Surrogate-model predictions

At the ML-HSE06 level, Mo incorporated on the Hf sublattice neighboring Sn incorporated on the Hf sublattice in ferroelectric orthorhombic HfO2 (remark: shallow levels aren't counted) shows a transition level above valence band (0/-1) of 4.57 eV. At the ML-r2SCAN level, Hf migration by the vacancy mechanism in SiC [P63mc] (4H, on Si's site, paired with a vacancy of Si, charge +2) shows a migration barrier of 5.26 eV.